At the ML-r2SCAN+U, with HSE06's ε∞ level, SrTe₂O₅ [Pmmn] shows an ε(0) of 13.1.

According to ML-HSE06 + SOC, the GaSb₀.₇₅As₀.₂₅/Ga₀.₁₂₅In₀.₈₇₅As heterojunction on InP(110) (remark: this method failed a lab check) has a valence band offset ΔEv (positive if lower in In₀.₈₇₅Ga₀.₁₂₅As) of 0.50 eV.

At the ML-r2SCAN+rVV10 level, 46ZnO-33SnO₂-21SiO₂ glass (mol%) (remark: a learned potential made the glass) shows an energy of formation from the elements of -1.97 eV atom⁻¹.

According to ML-r2SCAN+U and HSE06, Mg₂Sr₂Sb₂O₉ [P1̄] has an ε(0) of 10.3.

At the ML-GW (G0W0 from r2SCAN) level, potassium iodate [R3m] shows an estimated Eg of 4.91 eV.

At the ML-DFT-r2SCAN level, Zr₂Fe₂Ge₃PtRh₆ [F4̄3m] shows a formation energy of -0.59 eV atom⁻¹.

At the ML-DFT-r2SCAN level, TiNi9Zn2 [P4/mmm] shows a formation energy of -0.23 eV atom⁻¹.

At the ML-HSEsol level, Al₇GaIn₂₄P₃₂ [P4̄3m] shows an estimated Eg of 1.98 eV.

At the ML-r2SCAN+U level, SrFeCr2O8 [P-1] shows a K0 of 56 GPa.

According to an ML model of a learned potential, Si₀.₆₇Ta₀.₂₂La₀.₁₁O₁.₀₄₉N₀.₆₇₁ glass has a dens. of 4.47 g/cm³.

At the ML-r2SCAN+U level, Sr3Fe2(TeO3)6 [P21/c] shows an estimated Eg of 2.60 eV.

According to ML-r2SCAN+rVV10, 73Ta₂O₅-19La₂O₃-8Al₂O₃ glass (mol%) (remark: a learned potential made the glass) has an energy of formation from the elements of -3.20 eV atom⁻¹.

According to ML-DFT-r2SCAN, Ge₂₈Sb₇Se₆₅ glass (remark: a learned potential made the glass) has a static dielectric constant of 10.2.

According to ML-DFT-r2SCAN, RuIn₄AlO₈ [P3̄1c] (at 300 K) has a lattice thermal conductivity κl in the absence of isotopic disorder of 10.2 W/m·K.

According to ML-r2SCAN+rVV10, P213 CoSi(110) on R-3m LiCoO2(10-14) (remark: this method failed a lab check) has a work of separation W_sep of 1.89 J/m².

At the ML-r2SCAN+rVV10 with HSE06 band edges level, Al(111) bonded to α-cristobalite-type SiO₂(111) shows a barrier height ΦBn of 4.07 eV.

According to ML-r2SCAN+rVV10, BeAl2Te4 [I-4] has a hole effective mass of 0.60 m₀.

At the ML-DFT-r2SCAN level, VTa₄P₃O₂₀ [Cc] shows a conduction-band effective mass of 5.9 m₀.

At the ML-DFT-r2SCAN level, an amorphous SiO₂/HfO₂ gate stack with 75% Ge–25% Pm oxide dipole layer (remark: a learned potential made the glass; this method failed a lab check; the HfO2 is largely crystalline) shows a Vt shift of -0.183 V.

According to ML-r2SCAN+rVV10 with HSE06 band edges, Ag(111) bonded to corundum-type Ga₂O₃(0001) has a barrier height ΦBn of 1.97 eV.

At the ML-DFT-r2SCAN level, an AuB₂(112̄2) slab [P6/mmm] shows a surface energy per unit area of 0.68 J/m².

According to an ML model of a dielectric-dependent hybrid + SOC, SrSnO3/LaGa0.5Y0.5O3 on KNbO3(001) (remark: this method failed a lab check) has a conduction band offset ΔEc (positive if lower in SrSnO₃) of 2.96 eV.

At the ML-r2SCAN+rVV10 with HSE06 band edges level, S vacancy in Ge2P2S6 [P21/c] (in the growth that favours it most) (remark: further charges may be stable) shows a defect formation energy at mid-gap of 0.66 eV.

At the ML model of a learned potential level, Si₂₈Ge₃Se₆₉ glass shows a dens. of 3.13 g/cm³.

At the ML-DFT-r2SCAN level, AlTaMg₂O₆ [C2] (at 300 K) shows a lattice thermal conductivity κl in the absence of isotopic disorder of 7.8 W/m·K.

According to ML-r2SCAN+rVV10, dipotassium tritelluride [Cc] has a G-modulus of 9.4 GPa.

At the ML-DFT-r2SCAN level, a Pd₂PrP₂(103) slab [I4/mmm] shows a work function of 3.83 eV.

According to ML-DFT-r2SCAN, 80.2Y₂O₃-19.8SiO₂ glass (mol%) (remark: a learned potential made the glass) has a static dielectric constant of 17.1.

At the ML-DFT-r2SCAN level, 65.9SiO₂-22La₂O₃-12.2TiO₂ glass (mol%) (remark: a learned potential made the glass) shows a form. energy of -3.26 eV atom⁻¹.

At the ML-HSE06 + SOC level, InAs/Cd0.0625Mg0.9375Se on In0.25Ga0.75As(001) (remark: this method failed a lab check) shows a valence band offset ΔEv (positive if lower in Cd₀.₀₆₂₅Mg₀.₉₃₇₅Se) of 1.87 eV.

At the ML-r2SCAN+rVV10 level, CuAlS₂(110) covered by SrMg₂As₂(101̄1) (remark: this method failed a lab check) shows a work of separation W_sep of 0.62 J/m².

According to ML-r2SCAN+rVV10, Fm-3m Au(110) on Pm-3m SrTiO3(100) (remark: this method failed a lab check) has a work of separation W_sep of 1.02 J/m².